Estimates, from a fitted model

For each compound: ML-estimated elastic constant C12 [GPa]; ML-estimated T_m [K]
intermetallic HfPt$_{2}$: 205, 2415